Within ML-r2SCAN meta-GGA, Pt2Sc2Zn (space group C2/c, no. 15) is found to have an elastic constant (C66) of 41 GPa. Br4CdMn3Sb4Se8 (space group C2/m, no. 12) was studied in ML-r2SCAN+rVV10, where its elastic constant (C66) equals 23 GPa. Within ML-r2SCAN meta-GGA, HfW3B4 (space group Pmm2) is found to have an elastic constant (C66) of 254 GPa. Within ML-r2SCAN meta-GGA, Cr3GeTa30W3 (space group I-4m2, no. 119) is found to have an elastic constant (C66) of 72 GPa. Within ML-r2SCAN meta-GGA, AgAsPdS3 (space group P212121, no. 19) is found to have an elastic constant (C66) of 16 GPa. Within ML-r2SCAN meta-GGA, Hf3IrPd4Ti (space group F-43m, no. 216) is found to have an elastic constant (C66) of 62 GPa. Within ML-r2SCAN+U, Se2Bi4O15 (space group P21) is found to have an elastic constant (C66) of 29 GPa. CuFeSc2YZn4 (space group I4/mmm, no. 139) was studied in ML-r2SCAN meta-GGA, where its elastic constant (C66) equals 38 GPa. Within ML-r2SCAN meta-GGA, Ag3PtZn8 (space group Pmma, no. 51) is found to have an elastic constant (C66) of 49 GPa. Within ML-r2SCAN+rVV10, Cl2CuH16Hg2N8S8 (space group P-1, no. 2) is found to have an elastic constant (C66) of 8 GPa. B4Ir3Ru2Y2 (space group Fmmm, no. 69) was studied in ML-r2SCAN meta-GGA, where its elastic constant (C66) equals 91 GPa. Within ML-r2SCAN meta-GGA, Al3CuPt4 (space group I4/mmm, no. 139) is found to have an elastic constant (C66) of 117 GPa. Within ML-r2SCAN meta-GGA, Ba3In2SiTe (space group Imm2, no. 44) is found to have an elastic constant (C66) of 21 GPa. Within ML-r2SCAN+rVV10, Bi2CdS6 (space group C2/m, no. 12) is found to have an elastic constant (C66) of 20 GPa. UOBr4 (space group I4) was studied in ML-r2SCAN+rVV10, where its elastic constant (C66) equals 4 GPa. Within ML-r2SCAN meta-GGA, Ga2RhSr (space group Cmcm, no. 63) is found to have an elastic constant (C66) of 19 GPa.